Estimates from a network trained on simulations for materials that may not exist (not simulated directly)

According to an ML model of a dielectric-dependent hybrid+SOC, the Ca0.5Pb0.5Zr0.75Ti0.25O3/Ca0.5Pb0.5Zr0.5Hf0.5O3 heterojunction grown on Ba0.5Ca0.5Zr0.75Ti0.25O3(001) (remark: this method failed a lab check) has a CBM of Ca0.5Pb0.5Zr0.5Hf0.5O3 relative to Ca0.5Pb0.5Zr0.75Ti0.25O3 of 1.16 eV.

At the ML model of a dielectric-dependent hybrid+SOC level, the La0.5Bi0.5ScO3/BaSnO3 heterojunction grown on BiAl0.25Sc0.75O3(001) (remark: this method failed a lab check) shows a CBM of BaSnO3 relative to La0.5Bi0.5ScO3 of -1.78 eV.

According to an ML model of a dielectric-dependent hybrid+SOC, SrTi0.75Ge0.25O3/CaZrO3 on K0.5Na0.5TaO3(001) (remark: this method failed a lab check) has a CBM of CaZrO3 relative to SrTi0.75Ge0.25O3 of 2.00 eV.

According to an ML model of a dielectric-dependent hybrid+SOC, the Sr0.5Ca0.5SnO3/CaSnO3 heterojunction grown on LaIn0.5Lu0.5O3(001) (remark: this method failed a lab check) has a CBM of CaSnO3 relative to Sr0.5Ca0.5SnO3 of 0.07 eV.

At the ML model of a dielectric-dependent hybrid+SOC level, the β-Al0.5In0.25Ga1.25O3/β-Al1.5In0.5O3 heterojunction grown on β-Al0.5Ga1.5O3(001) (remark: this method failed a lab check) shows a CBM of β-Al1.5In0.5O3 relative to β-Al0.5In0.25Ga1.25O3 of 0.59 eV.

At the ML model of a dielectric-dependent hybrid+SOC level, β-In0.25Ga1.75O3/β-AlGaO3 on β-Al0.5In0.25Ga1.25O3(−201) (remark: this method failed a lab check) shows a CBM of β-AlGaO3 relative to β-In0.25Ga1.75O3 of 0.83 eV.

According to an ML model of a dielectric-dependent hybrid+SOC, the β-Al1.25Ga0.75O3/β-Al1.5Ga0.5O3 heterojunction grown on β-Al1.25In0.25Ga0.5O3(001) (remark: this method failed a lab check) has a CBM of β-Al1.5Ga0.5O3 relative to β-Al1.25Ga0.75O3 of 0.17 eV.

According to an ML model of a dielectric-dependent hybrid+SOC, La0.5Y0.5GaO3/AgNbO3 on SrTiO3(001) (remark: this method failed a lab check) has a CBM of AgNbO3 relative to La0.5Y0.5GaO3 of -2.75 eV.

At the ML model of a dielectric-dependent hybrid+SOC level, LaAl0.5In0.5O3/LaAl0.5Y0.5O3 on KTaO3(001) (remark: this method failed a lab check) shows a CBM of LaAl0.5Y0.5O3 relative to LaAl0.5In0.5O3 of 0.49 eV.

At the ML model of a dielectric-dependent hybrid+SOC level, β-AlIn0.25Ga0.75O3/β-Al1.5Ga0.5O3 on β-Al0.75In0.5Ga0.75O3(−201) (remark: this method failed a lab check) shows a CBM of β-Al1.5Ga0.5O3 relative to β-AlIn0.25Ga0.75O3 of 0.49 eV.

According to an ML model of a dielectric-dependent hybrid+SOC, the Ba0.5Ca0.5SnO3/LaInO3 heterojunction grown on CaHfO3(001) (remark: this method failed a lab check) has a CBM of LaInO3 relative to Ba0.5Ca0.5SnO3 of 1.75 eV.

At the ML model of a dielectric-dependent hybrid+SOC level, KNb0.75Sb0.25O3/KTaO3 on SrZr0.5Ti0.5O3(001) (remark: this method failed a lab check) shows a CBM of KTaO3 relative to KNb0.75Sb0.25O3 of 0.59 eV.

According to an ML model of a dielectric-dependent hybrid+SOC, the β-AlGaO3/β-Al1.5Ga0.5O3 heterojunction grown on β-Al0.75Ga1.25O3(010) (remark: this method failed a lab check) has a CBM of β-Al1.5Ga0.5O3 relative to β-AlGaO3 of 0.40 eV.

At the ML model of a dielectric-dependent hybrid+SOC level, the PbZrO3/SrHf0.5Ti0.5O3 heterojunction grown on YLuO3(001) (remark: this method failed a lab check) shows a CBM of SrHf0.5Ti0.5O3 relative to PbZrO3 of 0.29 eV.

According to an ML model of a dielectric-dependent hybrid+SOC, SrTiO3/PbSnO3 on SrTiO3(001) (remark: this method failed a lab check) has a CBM of PbSnO3 relative to SrTiO3 of 0.08 eV.

At the ML model of a dielectric-dependent hybrid+SOC level, the La0.5Bi0.5ScO3/Ba0.5Sr0.5Hf0.25Ti0.75O3 heterojunction grown on NaNbO3(001) (remark: this method failed a lab check) shows a CBM of Ba0.5Sr0.5Hf0.25Ti0.75O3 relative to La0.5Bi0.5ScO3 of -1.16 eV.

At the ML model of a dielectric-dependent hybrid+SOC level, the β-Al0.25Ga1.75O3/β-Al2O3 heterojunction grown on β-Al0.75Ga1.25O3(010) (remark: this method failed a lab check) shows a CBM of β-Al2O3 relative to β-Al0.25Ga1.75O3 of 1.88 eV.

According to an ML model of a dielectric-dependent hybrid+SOC, the Ba0.5Pb0.5Zr0.5Ti0.5O3/YGa0.25Lu0.75O3 heterojunction grown on LSAT(001) (remark: this method failed a lab check) has a CBM of YGa0.25Lu0.75O3 relative to Ba0.5Pb0.5Zr0.5Ti0.5O3 of 2.50 eV.

At the ML model of a dielectric-dependent hybrid+SOC level, the Sr0.5Pb0.5GeO3/PbTiO3 heterojunction grown on SrTiO3(001) (remark: this method failed a lab check) shows a CBM of PbTiO3 relative to Sr0.5Pb0.5GeO3 of 1.47 eV.

At the ML model of a dielectric-dependent hybrid+SOC level, the β-In0.25Ga1.75O3/β-Al1.5Ga0.5O3 heterojunction grown on β-Al1.25In0.25Ga0.5O3(−201) (remark: this method failed a lab check) shows a CBM of β-Al1.5Ga0.5O3 relative to β-In0.25Ga1.75O3 of 1.31 eV.

At the ML model of a dielectric-dependent hybrid+SOC level, the β-Al0.5Ga1.5O3/β-Al1.5In0.5O3 heterojunction grown on β-Al1.25Ga0.75O3(−201) (remark: this method failed a lab check) shows a CBM of β-Al1.5In0.5O3 relative to β-Al0.5Ga1.5O3 of 0.53 eV.

According to an ML model of a dielectric-dependent hybrid+SOC, Ba0.5Ca0.5Sn0.75Ti0.25O3/Ba0.5Sr0.5Hf0.5Ge0.5O3 on BaSnO3(001) (remark: this method failed a lab check) has a CBM of Ba0.5Sr0.5Hf0.5Ge0.5O3 relative to Ba0.5Ca0.5Sn0.75Ti0.25O3 of 1.98 eV.

According to an ML model of a dielectric-dependent hybrid+SOC, SrHfO3/KTaO3 on MgGeO3(001) (remark: this method failed a lab check) has a CBM of KTaO3 relative to SrHfO3 of -2.36 eV.

At the ML model of a dielectric-dependent hybrid+SOC level, the PbHf0.25Ti0.75O3/Ba0.5Ca0.5TiO3 heterojunction grown on KNbO3(001) (remark: this method failed a lab check) shows a CBM of Ba0.5Ca0.5TiO3 relative to PbHf0.25Ti0.75O3 of 0.05 eV.

According to an ML model of a dielectric-dependent hybrid+SOC, the β-Al1.5In0.5O3/β-In0.5Ga1.5O3 heterojunction grown on β-Al0.75In0.5Ga0.75O3(001) (remark: this method failed a lab check) has a CBM of β-In0.5Ga1.5O3 relative to β-Al1.5In0.5O3 of -1.07 eV.

According to an ML model of a dielectric-dependent hybrid+SOC, Sr0.5Pb0.5TiO3/PbSnO3 on SrZr0.75Sn0.25O3(001) (remark: this method failed a lab check) has a CBM of PbSnO3 relative to Sr0.5Pb0.5TiO3 of 0.14 eV.

According to an ML model of a dielectric-dependent hybrid+SOC, β-Al0.5Ga1.5O3/β-Al1.5In0.5O3 on β-Al0.5Ga1.5O3(−201) (remark: this method failed a lab check) has a CBM of β-Al1.5In0.5O3 relative to β-Al0.5Ga1.5O3 of 0.59 eV.

At the ML model of a dielectric-dependent hybrid+SOC level, the β-Al0.5Ga1.5O3/β-Al0.25In0.25Ga1.5O3 heterojunction grown on β-AlGaO3(010) (remark: this method failed a lab check) shows a CBM of β-Al0.25In0.25Ga1.5O3 relative to β-Al0.5Ga1.5O3 of -0.57 eV.

According to an ML model of a dielectric-dependent hybrid+SOC, the β-Al1.5Ga0.5O3/β-AlGaO3 heterojunction grown on β-In0.25Ga1.75O3(001) (remark: this method failed a lab check) has a CBM of β-AlGaO3 relative to β-Al1.5Ga0.5O3 of -0.37 eV.

At the ML model of a dielectric-dependent hybrid+SOC level, the NaSbO3/Ba0.5Sr0.5TiO3 heterojunction grown on LaIn0.5Lu0.5O3(001) (remark: this method failed a lab check) shows a CBM of Ba0.5Sr0.5TiO3 relative to NaSbO3 of 1.32 eV.

At the ML model of a dielectric-dependent hybrid+SOC level, the Ba0.5Sr0.5HfO3/La0.5Y0.5LuO3 heterojunction grown on Sr0.5Ca0.5ZrO3(001) (remark: this method failed a lab check) shows a CBM of La0.5Y0.5LuO3 relative to Ba0.5Sr0.5HfO3 of 1.43 eV.

At the ML model of a dielectric-dependent hybrid+SOC level, the β-Al1.25Ga0.75O3/β-Al1.5Ga0.5O3 heterojunction grown on β-AlGaO3(010) (remark: this method failed a lab check) shows a CBM of β-Al1.5Ga0.5O3 relative to β-Al1.25Ga0.75O3 of 0.19 eV.